Surrogate-model predictions

We ran ML-r²SCAN+rVV10 on Fm-3m Ag(111) on P63/mmc AgCoO2(0001) (remark: this method failed a lab check: work of separation) and found that its work of separation (WoS) is 2.1 J/m².
When a P6/mmm HfB<sub>2</sub>(10-11)/Pnma HfSi(110) stack is calculated with ML-r²SCAN+rVV10, the work of separation (WoS) is 2.9 J/m².
We ran ML-r²SCAN+rVV10 on a Fm-3m Al(111)/Pbcn V<sub>2</sub>C(010) stack and found that its work of separation (WoS) is 3.5 J/m².
When a P6<sub>3</sub>/mmc Mg(10-10)/P6<sub>3</sub>/mmc Ti(10-11) stack is calculated with ML-r²SCAN+rVV10, the work of separation (WoS) is 2.6 J/m².